# Predictions of a model fitted to DFT for possibly hypothetical materials (not simulated directly)

Ta3TiGe2C3N3 (R-3m, rhombohedral) / ML-r²SCAN / Im ε_inter at ħω = 5 eV: 9
ZnAlON (Pca21), (110) surface, from the bulk band edges / ML-HSE / electron affinity (EA): 3.1 eV